Surrogate-model predictions

Within ML-r2SCAN+rVV10, an Ag₂SiO₃(011)/BaF₂(110) junction is found to have a work of separation of 1.03 J/m². Be(0001) on Hf-ended SrHfO₃(101) was studied in ML-r2SCAN+rVV10 (remark: this method failed a lab check: a work of adhesion's change between two substrates), where its work of separation equals 1.29 J/m². a PdSb₂(110)/Nb₄O₅(100) junction was studied in ML-r2SCAN+rVV10, where its work of separation equals 2.57 J/m². Within ML-r2SCAN+rVV10, a bcc W(100)/Ti₅Si₄(001) junction is found to have a work of separation of 4.84 J/m². Ca(001) on Mg-ended KMgF₃(001) was studied in ML-r2SCAN+rVV10 (remark: this method failed a lab check: a work of adhesion's change between two substrates), where its work of separation equals 0.42 J/m². Within ML-r2SCAN+rVV10, a TiSi₂(010) [Fddd]/Mg₂NF(100) junction (remark: this method failed a lab check: work of separation) is found to have a work of separation of 1.21 J/m². Within ML-r2SCAN+rVV10, Ni(001) on TaN-ended Ta₂N(1̄21̄1) (remark: this method has passed no lab check, and failed one on pairs that react) is found to have a work of separation of 4.78 J/m². Within ML-r2SCAN+rVV10, a Zr₅Te₆(101̄0)/Ir₄Si₅(001) junction is found to have a work of separation of 1.94 J/m². P6/mmm LaGa2(10-11) on P213 PtAl(110) was studied in ML-r2SCAN+rVV10, where its work of separation equals 2.6 J/m². Within ML-r2SCAN+rVV10, a Nb(110)/CaCN₂(011̄2) junction (remark: this method failed a lab check: work of separation) is found to have a work of separation of 1.12 J/m². Within ML-r2SCAN+rVV10, I-43d Cu15Si4(110) on F-43m ErAuSn(110) (remark: this method failed a lab check: work of separation) is found to have a work of separation of 2.59 J/m². a Sn(110)/HoHg(100) junction was studied in ML-r2SCAN+rVV10, where its work of separation equals 2.42 J/m².